# ML estimates for materials that may not exist

When BaLi6Pd2O12 [R3m] is calculated with ML-hybrid DFT (HSE06), the estimated electronic band gap is 0.53 eV.
We ran ML-r2SCAN+rVV10 with HSE06 band edges on BaTe2(112) covered by Ni3Sn4(100) (remark: this method failed a lab check) and found that its Schottky barrier height for electrons is 0.71 eV.
We ran ML-DFT (r2SCAN) on Al2Hf2O7(10-1) surface [C2/m, monoclinic] (from the bulk band edges) and found that its ionization potential (IP) is 7.69 eV.
We ran ML-r2SCAN+D3 on amorphous GeSeS (atomic ratio Ge:Se:S = 11:11:78) (remark: a learned potential made the glass) and found that its form. energy is -0.04 eV atom⁻¹.
We ran ML-r2SCAN+rVV10 on Sn(110) with a Bi(01-12) overlayer (remark: this method failed a lab check) and found that its work of separation is 0.79 J/m².
We ran ML-DFT (r2SCAN) on the (001) surface of Li2Zn5TiS8 [P-4] and found that its ionization potential (IP) is 5.88 eV.
When SrMgMo2O8 [C2/m] is calculated with ML-hybrid DFT (HSE06), the estimated electronic band gap is 5.61 eV.
When the β-Al0.25In0.25Ga1.5O3–β-Al1.25In0.5Ga0.25O3 heterointerface, (001) orientation, at the in-plane lattice constant of β-Al1.25In0.25Ga0.5O3 is calculated with an ML model of a dielectric-dependent hybrid + SOC (remark: this method failed a lab check), the conduction band offset of β-Al1.25In0.5Ga0.25O3 with respect to β-Al0.25In0.25Ga1.5O3 is 0.42 eV.
When K4IBr3 [Cmmm] is calculated with ML-r2SCAN+rVV10, the effective mass of holes is 2.66 m_e.
When Nb7Ir6 [R-3m] is calculated with ML-DFT (r2SCAN), the estimated electronic band gap is 0.00 eV.
We ran ML-DFT (r2SCAN) on Mg2RhIn2 [Ibam, orthorhombic] and found that its bulk modulus B_0 is 67 GPa.
We ran ML-DFT (r2SCAN) on the (210) surface of Fe3MgC [Pm-3m] and found that its specific surface energy is 2.07 J/m².